ML estimates for possibly hypothetical materials (not simulated directly)

Task: estimate the ML-HSE result for Ba3SiO4I2 (P-1).
Answer: high-frequency dielectric constant 3.34

Q: What does ML-r²SCAN give for ThUInSbSO12 (Cm)?
A: The high-frequency dielectric constant is 3.77.

Q: What does ML-HSE give for ZnBiBSe2S2 (P3)?
A: The high-frequency dielectric constant is 7.59.

Q: What does ML-r2SCANh give for AgCa2BiTi4O12 (Pm)?
A: The high-frequency dielectric constant is 5.49.